Task: estimate the ML-r2SCAN+rVV10 result for orthorhombic Ba2ZnSb2(110) on top of hexagonal Ti2InN(10-10) (remark: this method failed a lab check).
Answer: interface separation energy 0.78 J/m2

Q: What does ML-r2SCAN+rVV10 give for cubic SrN2O6(110) on top of SrGeN2(01-12) [R-3m] (remark: this method failed a lab check)?
A: The interface separation energy is 0.60 J/m2.

Task: estimate the ML-r2SCAN+rVV10 result for R3m BaTiO3(11-20) on Cc Cu2GeSe3(010) (remark: this method failed a lab check).
Answer: interface separation energy 1.12 J/m2

Q: What does ML-r2SCAN+rVV10 give for thortveitite-type In2Si2O7(110) on top of 1T'-MoTe2(001) (remark: this method failed a lab check)?
A: The interface separation energy is 0.39 J/m2.

Task: estimate the ML-r2SCAN+rVV10 result for cubic CoSi2(110) on top of orthorhombic AlGaN2(110) [wurtzite (10-10)] (remark: this method failed a lab check).
Answer: interface separation energy 2.32 J/m2

Task: estimate the ML-r2SCAN+rVV10 result for fcc Au(110) on top of hexagonal BaAg5(10-10) (remark: this method failed a lab check).
Answer: interface separation energy 2.30 J/m2

Q: What does ML-r2SCAN+rVV10 give for cubic Fe(110) on top of rock-salt LiF(100) (remark: this method failed a lab check)?
A: The interface separation energy is 0.43 J/m2.

Q: What does ML-r2SCAN+rVV10 give for monoclinic NbAs2(20-1) on top of cubic LaAlO3(110) (remark: this method failed a lab check)?
A: The interface separation energy is 0.90 J/m2.

Q: What does ML-r2SCAN+rVV10 give for Imm2 Cu2GeTe3(010) on I41md ZrSb(103) (remark: this method failed a lab check)?
A: The interface separation energy is 0.94 J/m2.

Q: What does ML-r2SCAN+rVV10 give for Pm-3n Nb3Au(100) on F-43m LiZnP(110) (remark: this method failed a lab check)?
A: The interface separation energy is 2.42 J/m2.

Q: What does ML-r2SCAN+rVV10 give for Ia-3 La2O3(110) on P63/mmc Mg(10-10), fit 3 (remark: this method failed a lab check)?
A: The interface separation energy is 1.16 J/m2.

Q: What does ML-r2SCAN+rVV10 give for tetragonal Y2BiO2(101) on top of triclinic Te3SeO8(001) (remark: this method failed a lab check)?
A: The interface separation energy is 0.99 J/m2.

Task: estimate the ML-r2SCAN+rVV10 result for marcasite-type CuSe2(101) on top of tetragonal BaO2(001) (remark: this method failed a lab check).
Answer: interface separation energy 0.39 J/m2

Task: estimate the ML-r2SCAN+rVV10 result for Pmc21 AlInN2(010) [wurtzite (10-10)] on P-3m1 SrMg2Sb2(0001) (remark: this method failed a lab check).
Answer: interface separation energy 1.57 J/m2

Task: estimate the ML-r2SCAN+rVV10 result for cubic BaO(100) on top of tetragonal CsN3(112) (remark: this method failed a lab check).
Answer: interface separation energy 0.34 J/m2

Task: estimate the ML-r2SCAN+rVV10 result for Fm-3m K2O(111) on F-43m ZnS(110) (remark: this method failed a lab check).
Answer: interface separation energy 0.25 J/m2

Q: What does ML-r2SCAN+rVV10 give for R-3m CuAlO2(01-12) on Pm-3m K3AuO(110) (remark: this method failed a lab check)?
A: The interface separation energy is 0.46 J/m2.

Q: What does ML-r2SCAN+rVV10 give for orthorhombic PtGe2(010) on top of orthorhombic BaSiN2(010) (remark: this method failed a lab check)?
A: The interface separation energy is 0.69 J/m2.

Q: What does ML-r2SCAN+rVV10 give for hexagonal TaB2(10-12) on top of tetragonal ZnP2(001) (remark: this method failed a lab check)?
A: The interface separation energy is 2.16 J/m2.

Q: What does ML-r2SCAN+rVV10 give for P63/mmc Co(10-11) on P4mm PbTiO3(100) (remark: this method failed a lab check)?
A: The interface separation energy is 1.79 J/m2.

Q: What does ML-r2SCAN+rVV10 give for Pm-3m MgAg(100) on P-3m1 CaMg2Sb2(0001) (remark: this method failed a lab check)?
A: The interface separation energy is 1.13 J/m2.

Task: estimate the ML-r2SCAN+rVV10 result for I-42d ZnGeP2(110) on Fm-3m LiCl(100) (remark: this method failed a lab check).
Answer: interface separation energy 0.25 J/m2

Q: What does ML-r2SCAN+rVV10 give for orthorhombic KCuO2(110) on top of tetragonal ZrSiS(001) (remark: this method failed a lab check)?
A: The interface separation energy is 0.35 J/m2.

Q: What does ML-r2SCAN+rVV10 give for hexagonal C(0001) on top of rhombohedral NaYS2(10-14) (remark: this method failed a lab check)?
A: The interface separation energy is 0.32 J/m2.